1. non-crystalline Nb19Te81: ML-r2SCAN+rVV10 (remark: a learned potential made the glass) mass density 5.59 g/cc
2. amorphous Si93Al7 oxynitride with 83% N: ML-r2SCAN+rVV10 (remark: a learned potential made the glass) mass density 2.98 g/cc
3. amorphous Sn91Zr9 oxide: ML-r2SCAN+rVV10 (remark: a learned potential made the glass) mass density 6.45 g/cc
4. non-crystalline Ta0.97Nb0.03O2.5: ML-r2SCAN+rVV10 (remark: a learned potential made the glass) mass density 7.38 g/cc
5. non-crystalline S43Ta37Te20: ML-r2SCAN+rVV10 (remark: a learned potential made the glass) mass density 8.05 g/cc
6. non-crystalline As39Ge19Sb4Te38: ML-r2SCAN+rVV10 (remark: a learned potential made the glass) mass density 5.26 g/cc
7. amorphous Al72Nb22Sr6 oxide: ML-r2SCAN+rVV10 (remark: a learned potential made the glass) mass density 3.77 g/cc
8. non-crystalline Si0.48B0.22Al0.18Ti0.12OxNy (N/(N+O) = 0.21): ML-r2SCAN+rVV10 (remark: a learned potential made the glass) mass density 2.60 g/cc